Surrogate-model predictions

formula & symmetry & system & theory & remark & result \\
\hline
InGaZnO4 (IGZO) & P2/m & Hf-for-Zn substitution paired with a Cd-for-Ga substitution, ordered alloy structure & surrogate HSE & - & binding energy of the complex (energy released on pairing) for neutral defects 3.15 eV \\
β-silicon nitride & - & migration of the Zr interstitial, net charge 0 & ML-estimated r²SCAN & - & migration barrier 0.68 eV \\
ferroelectric orthorhombic hafnium dioxide & - & vacancy on the O sublattice paired with a Te-for-O substitution & ML-HSE & - & binding energy of the complex (energy released on pairing) for Te_O[4+] + V_O[2+] → (Te_O–V_O)[6+] -0.17 eV \\
AlAs (aluminum arsenide) & - & migration of the Br interstitial, singly negative & ML-HSE & - & migration barrier 1.17 eV \\
rutile germanium oxide & - & H interstitial paired with a H interstitial & ML-HSE & shallow levels aren't counted & (2+/0) defect level above the top of the valence band 3.52 eV \\
diamond-cubic Ge & Fd-3m & Ti on Ge's site next to interstitial Na & estimated HSE & - & binding energy of the complex (energy released on pairing) for Ti_Ge[0] + Na_i[+] → (Ti_Ge–Na_i)[+] 0.13 eV \\
ZnSe & F-43m & Ru migration by the interstitial mechanism, zinc-blende, charge +1 & estimated HSE & - & migration barrier 0.65 eV \\
cubic indium sesquioxide & - & C interstitial paired with a N-for-O substitution & estimated HSE & - & binding energy of the complex (energy released on pairing) for n-type limit, EF = Ec 1.96 eV \\
fluorite-type nickel disilicide & - & vacancy-mediated Ga diffusion on the Si sublattice & surrogate r²SCAN & - & migration barrier 1.7 eV \\
InP (indium(III) phosphide) & - & Sr-for-In substitution paired with a B-for-In substitution & estimated HSE & shallow levels aren't counted & (+/-) defect level above the top of the valence band 0.15 eV \\
ZnTe & F-43m & Cl on Te's site next to O on Te's site & ML-estimated HSE & - & binding energy of the complex (energy released on pairing) for Cl_Te[-] + O_Te[0] → (Cl_Te–O_Te)[-] 0.36 eV \\
tetragonal strontium titanium oxide & - & Al-for-Ti substitution paired with an Ag-for-Ti substitution & ML-HSE & shallow levels aren't counted & (2-/4-) defect level above the top of the valence band 1.44 eV \\
GaAs (gallium(III) arsenide) & - & N-for-As substitution paired with a Fe-for-Ga substitution & surrogate HSE & shallow levels aren't counted & (0/-) defect level above the top of the valence band 0.37 eV \\
ZnO (zinc(II) oxide) & - & In-for-Zn substitution paired with an As-for-Zn substitution & ML-estimated HSE & - & binding energy of the complex (energy released on pairing) for As_Zn[3+] + In_Zn[+] → (As_Zn–In_Zn)[4+] -1.4 eV \\
Si (silicon) & - & N substitutional paired with a Mg substitutional & ML-estimated HSE & - & binding energy of the complex (energy released on pairing) for neutral defects 2.41 eV \\
alpha-quartz silicon dioxide & - & Cu interstitial paired with a B-for-Si substitution & ML-predicted HSE & shallow levels aren't counted & (+/0) defect level above the top of the valence band 2.74 eV \\
2H-molybdenum(IV) sulfide & - & Si-for-Mo substitution paired with a Hf-for-Mo substitution & surrogate HSE & - & binding energy of the complex (energy released on pairing) for neutral defects 0.37 eV \\
AlN (aluminum nitride) & - & Li-for-Al substitution paired with an As-for-N substitution & ML-predicted HSE & - & binding energy of the complex (energy released on pairing) for As_N[2+] + Li_Al[+] → (As_N–Li_Al)[3+] 5.17 eV \\
wurtzite beryllia & - & migration of the Hf interstitial, doubly positive & ML-predicted HSE & - & migration barrier 2.14 eV \\
beta-gallia & - & Sr-for-Ga substitution paired with a Si-for-O substitution & ML-predicted HSE & shallow levels aren't counted & (0/-) defect level above the top of the valence band 3.21 eV \\
MgO (magnesia) & - & Na-for-Mg substitution paired with a La-for-Mg substitution & surrogate HSE & - & binding energy of the complex (energy released on pairing) for La_Mg[+] + Na_Mg[-] → (La_Mg–Na_Mg)[0] 0.43 eV \\
C & Fd-3m & N on C's site next to interstitial Fe & ML-predicted HSE & - & binding energy of the complex (energy released on pairing) for N_C[+] + Fe_i[+] → (N_C–Fe_i)[2+] -0.47 eV \\
alpha-aluminium oxide & - & Ti-for-Al substitution paired with a Sn-for-Al substitution & ML-predicted HSE & - & binding energy of the complex (energy released on pairing) for Sn_Al[0] + Ti_Al[0] → (Sn_Al–Ti_Al)[0] 0.56 eV \\
4H-silicon carbide & - & Co interstitial paired with a S-for-C substitution & estimated HSE & - & binding energy of the complex (energy released on pairing) for S_C[0] + Co_i[0] → (S_C–Co_i)[0] 0.91 eV \\
Si2N2O (disilicon dinitride oxide) & Cmc2_1 & S-for-N substitution paired with a C-for-O substitution & estimated HSE & - & binding energy of the complex (energy released on pairing) for C_O[2-] + S_N[+] → (C_O–S_N)[-] 2.22 eV \\
C-type scandium(III) oxide & - & Ga-for-O substitution paired with a C-for-Sc substitution & ML-predicted HSE & - & binding energy of the complex (energy released on pairing) for neutral defects 4.64 eV \\
anatase (titania) & - & Co interstitial paired with a Li-for-Ti substitution & ML-HSE & - & binding energy of the complex (energy released on pairing) for Li_Ti[3-] + Co_i[+] → (Li_Ti–Co_i)[2-] 0.7 eV \\
GaN (gallium(III) nitride) & - & migration of the As interstitial, singly positive & surrogate r²SCAN & - & migration barrier 1.01 eV \\
hafnon (hafnium orthosilicate) & - & S-for-O substitution paired with a S-for-O substitution & ML-HSE & - & binding energy of the complex (energy released on pairing) for neutral defects 0.31 eV \\
tetragonal stannous oxide & - & migration of the Zr interstitial, net charge +4 & ML-estimated r²SCAN & - & migration barrier 1.25 eV \\
tetragonal zirconium oxide & - & migration of the Sb interstitial, singly negative & estimated HSE & - & migration barrier 0.93 eV \\
HfZrO4 & Pc & Be on Hf's site next to interstitial O, an ordered alloy & estimated HSE & - & binding energy of the complex (energy released on pairing) for Be_Hf[0] + O_i[0] → (Be_Hf–O_i)[0] 2.02 eV \\